Q: What does ML-r²SCAN give for a dilute Cu solute in Ni (Fm-3m)?
A: The enthalpy of dissolution of the solute from its elemental form is 0.18 eV.

Q: What does ML-r²SCAN give for a dilute Si solute in Al (Fm-3m)?
A: The enthalpy of dissolution of the solute from its elemental form is 0.66 eV.

Task: estimate the ML-r²SCAN result for a dilute Pt impurity in Fe (Im-3m).
Answer: enthalpy of dissolution of the solute from its elemental form -0.25 eV

Task: estimate the ML-r²SCAN result for a dilute Cu impurity in Cr (Im-3m).
Answer: enthalpy of dissolution of the solute from its elemental form 0.90 eV

Q: What does ML-r²SCAN give for a dilute Co impurity in body-centered cubic Ta?
A: The enthalpy of dissolution of the solute from its elemental form is 0.29 eV.

Q: What does ML-r²SCAN give for a dilute In impurity in Hf (P63/mmc)?
A: The enthalpy of dissolution of the solute from its elemental form is -0.57 eV.

Q: What does ML-r²SCAN give for a dilute Si impurity in Re (P63/mmc)?
A: The enthalpy of dissolution of the solute from its elemental form is 0.02 eV.

Task: estimate the ML-r²SCAN result for a dilute Rh solute in Pd (Fm-3m).
Answer: enthalpy of dissolution of the solute from its elemental form 0.22 eV

Task: estimate the ML-r²SCAN result for a dilute Mo solute in Ag (P63/mmc).
Answer: enthalpy of dissolution of the solute from its elemental form 2.62 eV

Q: What does ML-r²SCAN give for a dilute Sc impurity in In (I4/mmm)?
A: The enthalpy of dissolution of the solute from its elemental form is -0.90 eV.

Q: What does ML-r²SCAN give for a dilute Ir impurity in Ti (P63/mmc)?
A: The enthalpy of dissolution of the solute from its elemental form is -1.36 eV.

Q: What does ML-r2SCAN+rVV10 give for a dilute Mn impurity in Bi (R-3m)?
A: The enthalpy of dissolution of the solute from its elemental form is 1.04 eV.

Task: estimate the ML-r²SCAN result for a dilute Si impurity in bcc Nb.
Answer: enthalpy of dissolution of the solute from its elemental form -1.10 eV

Task: estimate the ML-r²SCAN result for a dilute Mn impurity in Cu (I41/amd).
Answer: enthalpy of dissolution of the solute from its elemental form 0.14 eV

Q: What does ML-r2SCAN+rVV10 give for a dilute Nb impurity in Ca (P63/mmc)?
A: The enthalpy of dissolution of the solute from its elemental form is 1.60 eV.

Q: What does ML-r²SCAN give for a dilute Mg impurity in face-centered cubic Rh?
A: The enthalpy of dissolution of the solute from its elemental form is -0.83 eV.

Task: estimate the ML-r²SCAN result for a dilute Mo impurity in fcc Au.
Answer: enthalpy of dissolution of the solute from its elemental form 1.35 eV

Q: What does ML-r²SCAN give for a dilute Zn solute in Ru (P63/mmc)?
A: The enthalpy of dissolution of the solute from its elemental form is 0.47 eV.

Task: estimate the ML-r²SCAN result for a dilute Ti impurity in Ir (Fm-3m).
Answer: enthalpy of dissolution of the solute from its elemental form -2.86 eV

Task: estimate the ML-r²SCAN result for a dilute Fe impurity in Zn (Fm-3m).
Answer: enthalpy of dissolution of the solute from its elemental form 0.48 eV